Machine-learning estimates for materials that may not exist (not first-principles results)

With ML-r²SCAN, we obtain for Ag2InGa2 (space group C2/m) a minimum reflectance of the dip of 71.4 %.